Predictions of a model fitted to DFT for materials that may not exist (not first-principles results):

La4Ti3O12 (space group P-3), (0001) surface, from the bulk band edges | ML-DFT (r2SCAN) | IP 5.5 eV
Zn(0001) on B-terminated AlB<sub>2</sub>(10−14) | ML-r²SCAN+rVV10 (remark: this method failed a lab check) | work of interfacial separation per unit area 1.5 J m⁻²